Machine-learning estimates, not calculations

crystal, space group, case, functional, remark, result
bixbyite In2O3, Ia-3, nearest-neighbour pair of one I atom in place of a host O atom and Mg on the In sublattice, surrogate HSE06, -, binding energy with the Fermi level at the host's own trapped hole's level 1.49 eV
monoclinic HfO2, P21/c, single N interstitial with substitutional La on the Hf site as its nearest neighbour, estimated HSE06, shallow levels aren't counted, 0/-1 charge-state transition energy above the VBM 2.84 eV
hexagonal La2O3, -, Hf_La-Cu_i pair, ML-predicted HSE06, shallow levels aren't counted, location of ε(+3/+2) above the valence band edge 1.84 eV
monoclinic ZrO2, P21/c, Ge on Zr's site next to interstitial Zr, ML-HSE06, shallow levels aren't counted, transition level above valence band (+4/+2) 2.61 eV
zincite (ZnO), -, "Na at a Zn site next to an extra, interstitial Co atom", ML-predicted HSE06, -, binding energy with the Fermi level at the conduction band's bottom 0.77 eV
germanium, -, nearest-neighbor pair of a Fe atom at an interstitial site and Zn substituting for Ge, ML-estimated HSE06, shallow levels aren't counted, 0/-1 charge-state transition energy above the VBM 0.21 eV
CaF2, Fm-3m, "Ca-site Y with an adjacent Ca vacancy in charge state -1, fluorite-type", ML-r2SCAN, -, hopping barrier for long-range diffusion 2.76 eV
sapphire (Al2O3), -, nearest-neighbor pair of a C interstitial and Fe at an Al site, surrogate HSE06, -, energy gain upon Fe_Al(0) + C_i(+4) → Fe_Al–C_i(+4) 0.16 eV